Estimates from a network trained on simulations for possibly hypothetical materials (not first-principles results):

We ran ML-r²SCAN with HSE06 band edges on a Ti_Al center in tetragonal Ag2AlBS4 (I-4, #82) (in the growth regime where the defect forms most readily) (remark: further charges may be stable) and found that its defect formation energy at the valence band maximum (q = -1) is 3.73 eV.
When an O_P center in cubic PtP2 (platinum diphosphide) (Pa-3, #205) (in the growth regime where the defect forms most readily) is calculated with ML-r²SCAN with HSE06 band edges (remark: further charges may be stable), the defect formation energy at the valence band maximum (q = -1) is 3.08 eV.
We ran ML-r²SCAN with HSE06 band edges on a Ni_Ag center in orthorhombic AgNiSbTe3 (P212121, #19) (in the growth regime where the defect forms most readily) (remark: further charges may be stable) and found that its defect formation energy at the valence band maximum (q = -1) is 1.21 eV.
When a H_i center in tetragonal Ca2SiO4 (dicalcium silicate) (I4/mmm, #139) (in the growth regime where the defect forms most readily) is calculated with ML-r²SCAN with HSE06 band edges (remark: further charges may be stable), the defect formation energy at the valence band maximum (q = -1) is 6.19 eV.
When a Te_i center in tetragonal BeCdTe2 (P-4m2, #115) (in the growth regime where the defect forms most readily) is calculated with ML-r²SCAN+rVV10 with HSE06 band edges (remark: further charges may be stable), the defect formation energy at the valence band maximum (q = -1) is 4.14 eV.
We ran ML-r²SCAN with HSE06 band edges on a N_O center in orthorhombic HfO4V (Cmmm, #65) (in the growth regime where the defect forms most readily) (remark: further charges may be stable) and found that its defect formation energy at the valence band maximum (q = -1) is 3.63 eV.
We ran ML-r²SCAN+rVV10 with HSE06 band edges on a V_Zn center in tetragonal HgSiTe4Zn2 (I-42m, #121) (in the growth regime where the defect forms most readily) (remark: further charges may be stable) and found that its defect formation energy at the valence band maximum (q = -1) is 1.18 eV.
We ran ML-r²SCAN+rVV10 with HSE06 band edges on an O_P center in orthorhombic Ba2In5P5 (Pnma, #62) (in the growth regime where the defect forms most readily) (remark: further charges may be stable) and found that its defect formation energy at the valence band maximum (q = -1) is 2.66 eV.
We ran ML-r²SCAN with HSE06 band edges on Y on Ca's site in Ba3CaNb2O9 (P-3m1) (in the growth that favours it most) (remark: further charges may be stable) and found that its defect formation energy at the valence band maximum (q = -1) is 4.99 eV.
When a S_N center in orthorhombic N5Si3Y (P212121, #19) (in the growth regime where the defect forms most readily) is calculated with ML-r²SCAN with HSE06 band edges (remark: further charges may be stable), the defect formation energy at the valence band maximum (q = -1) is 7.89 eV.
When F on O's site in GaCuO2 (P21/m) (in the growth that favours it most) is calculated with ML-r²SCAN+rVV10 with HSE06 band edges (remark: further charges may be stable), the defect formation energy at the valence band maximum (q = -1) is 4.76 eV.
We ran ML-r²SCAN+rVV10 with HSE06 band edges on a F_S center in orthorhombic ordered MgSe0.75S0.25 (Pmn21, #31) (in the growth regime where the defect forms most readily) (remark: further charges may be stable) and found that its defect formation energy at the valence band maximum (q = -1) is 5.10 eV.
We ran ML-r²SCAN+rVV10 with HSE06 band edges on an Ag_Zn center in monoclinic AgSe3TlZn (Cm, #8) (in the growth regime where the defect forms most readily) (remark: further charges may be stable) and found that its defect formation energy at the valence band maximum (q = -1) is 0.56 eV.
When Mg on Al's site in Al2SbAs (I-42d) (in the growth that favours it most) is calculated with ML-r²SCAN+rVV10 with HSE06 band edges (remark: further charges may be stable), the defect formation energy at the valence band maximum (q = -1) is 1.36 eV.
When interstitial H in BaSc2In2O7 (P42/mnm) (in the growth that favours it most) is calculated with ML-r²SCAN with HSE06 band edges (remark: further charges may be stable), the defect formation energy at the valence band maximum (q = -1) is 5.33 eV.
When N on O's site in CaAs2O6 (P-31m) (in the growth that favours it most) is calculated with ML-r²SCAN with HSE06 band edges (remark: further charges may be stable), the defect formation energy at the valence band maximum (q = -1) is 7.01 eV.
When a Se_Te center in rhombohedral ordered BeTe0.25Se0.75 (R3m, #160) (in the growth regime where the defect forms most readily) is calculated with ML-r²SCAN with HSE06 band edges (remark: further charges may be stable), the defect formation energy at the valence band maximum (q = -1) is 2.81 eV.
When Hf on W's site in KW2O5(AsO4) (P212121) (in the growth that favours it most) is calculated with ML-r²SCAN with HSE06 band edges (remark: further charges may be stable), the defect formation energy at the valence band maximum (q = -1) is 4.80 eV.
When Se on Al's site in AgAl5Se8 (C2) (in the growth that favours it most) is calculated with ML-r²SCAN with HSE06 band edges (remark: further charges may be stable), the defect formation energy at the valence band maximum (q = -1) is 2.34 eV.
We ran ML-r²SCAN+rVV10 with HSE06 band edges on a F_Se center in orthorhombic SSeSi (Cmmm, #65) (in the growth regime where the defect forms most readily) (remark: further charges may be stable) and found that its defect formation energy at the valence band maximum (q = -1) is 3.76 eV.
When an Al_Zr center in tetragonal zirconia (in the growth regime where the defect forms most readily) is calculated with ML-r²SCAN with HSE06 band edges (remark: further charges may be stable), the defect formation energy at the valence band maximum (q = -1) is 3.69 eV.
When a N_O center in rhombohedral B2MgO6Sn (R-3, #148) (in the growth regime where the defect forms most readily) is calculated with ML-r²SCAN with HSE06 band edges (remark: further charges may be stable), the defect formation energy at the valence band maximum (q = -1) is 6.21 eV.
When a Sr_Ti center in monoclinic TiO2 (titanium dioxide) (P21/c, #14) (in the growth regime where the defect forms most readily) is calculated with ML-r²SCAN with HSE06 band edges (remark: further charges may be stable), the defect formation energy at the valence band maximum (q = -1) is 6.44 eV.
We ran ML-r²SCAN+rVV10 with HSE06 band edges on a Mn_In center in monoclinic AgInTe3Zn (Cm, #8) (in the growth regime where the defect forms most readily) (remark: further charges may be stable) and found that its defect formation energy at the valence band maximum (q = -1) is 0.66 eV.
When a N_O center in double perovskite GeLa2MgO6 (in the growth regime where the defect forms most readily) is calculated with ML-r²SCAN with HSE06 band edges (remark: further charges may be stable), the defect formation energy at the valence band maximum (q = -1) is 5.01 eV.
When a Ni_Ge center in tetragonal ordered Ge0.5Si0.5S2 (I-4, #82) (in the growth regime where the defect forms most readily) is calculated with ML-r²SCAN with HSE06 band edges (remark: further charges may be stable), the defect formation energy at the valence band maximum (q = -1) is 3.28 eV.
We ran ML-r²SCAN with HSE06 band edges on a Ge_P center in monoclinic LaP3Si (P21/c, #14) (in the growth regime where the defect forms most readily) (remark: further charges may be stable) and found that its defect formation energy at the valence band maximum (q = -1) is 1.35 eV.
When an Al_Zn center in tetragonal AgInTe4Zn2 (I-42m, #121) (in the growth regime where the defect forms most readily) is calculated with ML-r²SCAN+rVV10 with HSE06 band edges (remark: further charges may be stable), the defect formation energy at the valence band maximum (q = -1) is 2.92 eV.
We ran ML-r²SCAN with HSE06 band edges on a Nb_U center in monoclinic BiSe4U (C2/m, #12) (in the growth regime where the defect forms most readily) (remark: further charges may be stable) and found that its defect formation energy at the valence band maximum (q = -1) is 2.05 eV.
We ran ML-r²SCAN with HSE06 band edges on a H_i center in tetragonal YOF (yttrium oxyfluoride) (P4/nmm, #129) (in the growth regime where the defect forms most readily) (remark: further charges may be stable) and found that its defect formation energy at the valence band maximum (q = -1) is 5.93 eV.
When a Nb_Mo center in orthorhombic ordered W0.5Mo0.5O3 (Amm2, #38) (in the growth regime where the defect forms most readily) is calculated with ML-r²SCAN with HSE06 band edges (remark: further charges may be stable), the defect formation energy at the valence band maximum (q = -1) is 3.27 eV.
When Al vacancy in BiAlO3 (R-3) (in the growth that favours it most) is calculated with ML-r²SCAN with HSE06 band edges (remark: further charges may be stable), the defect formation energy at the valence band maximum (q = -1) is 6.62 eV.